CuPd(110)/NiSi(011) (MnP structure)
functional: ML-r2SCAN+rVV10
remark: this method failed a lab check
work of separation: 3.50 J/m²

Ru(0001)/WSi₂(001) (molybdenum disilicide structure)
functional: ML-r2SCAN+rVV10
remark: this method failed a lab check
work of separation: 4.89 J/m²

Tl(0001) on Pd2Si(0001) (Fe2P structure)
functional: ML-r2SCAN+rVV10
remark: this method failed a lab check
work of separation: 1.68 J/m²

Cu3Au(111) on Mo2C(101) (ζ-Fe2N structure)
functional: ML-r2SCAN+rVV10
remark: this method failed a lab check
work of separation: 3.12 J/m²

Cd(0001)/SrF₂(110) (fluorite structure)
functional: ML-r2SCAN+rVV10
remark: this method failed a lab check
work of separation: 0.40 J/m²

Au(111)/Ti-terminated Ti₂AlC(0001) (211 MAX structure)
functional: ML-r2SCAN+rVV10
remark: this method failed a lab check
work of separation: 4.42 J/m²

Sr(001)/MgF₂(110) (rutile structure)
functional: ML-r2SCAN+rVV10
remark: this method failed a lab check
work of separation: 0.68 J/m²

Cu(001)/MoSi₂(101) (molybdenum disilicide structure)
functional: ML-r2SCAN+rVV10
remark: this method failed a lab check
work of separation: 3.43 J/m²

Cu₃Au(111)/TiB(101) (FeB structure)
functional: ML-r2SCAN+rVV10
remark: this method failed a lab check
work of separation: 3.24 J/m²

W(110)/WSi₂(001) (molybdenum disilicide structure)
functional: ML-r2SCAN+rVV10
remark: this method failed a lab check
work of separation: 4.87 J/m²

Ir(001)/N-terminated Ta₂N(112̄1) (ε-Fe2N structure)
functional: ML-r2SCAN+rVV10
remark: this method failed a lab check
work of separation: 3.97 J/m²

Rh(001)/YPO₄(100) (zircon structure)
functional: ML-r2SCAN+rVV10
remark: this method failed a lab check
work of separation: 1.01 J/m²